At the ML-r²SCAN+rVV10 level, a (0 2 1) slab of orthorhombic Gd3FeO [Cmmm] shows a specific surface energy of 1.2 J/m2.

According to ML-r²SCAN with HSE06's shift, non-crystalline Ge–Sb–Se (6 at.% Ge, 44 at.% Sb and 50 at.% Se) (remark: a learned potential made the glass; this method failed a lab check) has a predicted Tauc gap energy ET of 0.9 eV.

According to ML-r²SCAN and r²SCAN+rVV10, LiTlIn2Se4 [R-3m] has an optical dielectric constant of 9.

At the ML-r²SCAN+rVV10 level, a (1 0 0) slab of cubic Cu6MnWSe8 [F-43m] shows a specific surface energy of 0.5 J/m2.

At the ML-r2SCAN level, monoclinic Sr2NbMoO6 [P2_1/c] shows a r2SCAN-calculated ε_inf of 6.6.

According to ML-r2SCAN, monoclinic Hg2CdSe2S [C2] has a B0 of 47 GPa.

According to ML-r2SCAN, a neutral vacant O site (VO) in cubic Sr8MgAl3Sb4O24 [Pm-3m] (O-rich) has a defect formation energy of 0.3 eV.

According to ML-RPBE, a (01-12) slab of trigonal PdPtSc2 [P-3m1] has a vacuum work function of 3.5 eV.

At the ML-r²SCAN+rVV10 with HSE06 band edges level, Pm-3m SrMg(110) on Fddd Sc2Se3(001) (remark: this method failed a lab check) shows an n-type barrier height of 0.1 eV.

At the ML-r²SCAN+rVV10 with HSE06 band edges level, Cu2CdSiS4(010) with a lithium cobalt oxide (10-14) overlayer shows a valence band offset of LiCoO2 with respect to Cu2CdSiS4 of -0.7 eV.

According to ML-r2SCAN, a-Fe–Ni–Zr (55 at.% Fe, 23 at.% Ni and 22 at.% Zr) (remark: a learned potential made the glass) has a ΔE_form of 0.0 eV atom⁻¹.

According to ML-r2SCAN, non-crystalline Al0.52Hf0.29Sr0.19Ox (remark: a learned potential made the glass) has a static relative permittivity εr of 12.

At the ML-r2SCAN level, a (1 0 -2) slab of monoclinic MgInF5 [C2/c] shows an ionization potential of 9.2 eV.

At the ML-HSE06 level, monoclinic OsAs2Sn2 [P2_1/c] shows a predicted electronic band gap of 0.0 eV.

According to ML-r2SCAN, a (2 1 3) slab of tetragonal Au4Al3 [I4/mmm] has a vacuum work function of 4.6 eV.

At the ML model of a dielectric-dependent hybrid+SOC level, the interface of PbZr0.5Ti0.5O3 with silver tantalate (substrate: K0.5Ag0.5NbO3(001)) (remark: this method failed a lab check) shows a valence band offset of PbZr0.5Ti0.5O3 with respect to AgTaO3 of 0.4 eV.